According to ML-HSE06, O on P's site in MgGeP2 (I-42d) (remark: further charges may be stable) has an E(0/-1) - E_VBM of 1.18 eV.
According to ML-r2SCAN with HSE06 band edges, a vacancy on the vanadium sublattice in tetragonal LaVO4 (I4_1/a) (remark: further charges may be stable) has an E(0/-1) - E_VBM of 2.67 eV.
At the ML-r2SCAN with HSE06 band edges level, a Na antisite on the P site in rhombohedral Na2P4O11 (R-3c) (remark: further charges may be stable) shows an E(0/-1) - E_VBM of 2.46 eV.
According to ML-r2SCAN+rVV10 with HSE06 band edges, Au replacing S in monoclinic NbS3 (P2_1/c) (remark: further charges may be stable) has an E(0/-1) - E_VBM of 0.84 eV.
According to ML-HSE06, a vacancy on the Te sublattice in monoclinic CsHgGaTe3 (C2/c) (remark: further charges may be stable) has an E(0/-1) - E_VBM of 1.20 eV.
According to ML-HSE06, Si replacing As in rhombohedral B6As (R-3m) (remark: further charges may be stable) has an E(0/-1) - E_VBM of 0.60 eV.
According to ML-HSE06, vanadium replacing Ir in monoclinic BiGaIr2S6 (P2_1/m) (remark: further charges may be stable) has an E(0/-1) - E_VBM of 0.80 eV.
At the ML-r2SCAN+rVV10 with HSE06 band edges level, N replacing S in rhombohedral Sc4BeCu6SnPb2S10 (R3m) (remark: further charges may be stable) shows an E(0/-1) - E_VBM of 0.02 eV.
According to ML-PBE0, Y replacing Zr in monoclinic ZrO2 (P2_1/c) (remark: further charges may be stable) has an E(0/-1) - E_VBM of 0.87 eV.
At the ML-r2SCAN with HSE06 band edges level, a S antisite on the Rb site in triclinic RbLiS2O7 (P-1) (remark: further charges may be stable) shows an E(0/-1) - E_VBM of 4.23 eV.
At the ML-r2SCAN+rVV10 with HSE06 band edges level, P replacing Se in rhombohedral MgCdTeSe (R3m) (remark: further charges may be stable) shows an E(0/-1) - E_VBM of 0.13 eV.
According to ML-r2SCAN with HSE06 band edges, O on Ge's site in Zn4Be3Ge3O13 (P-43n) (remark: further charges may be stable) has an E(0/-1) - E_VBM of 2.96 eV.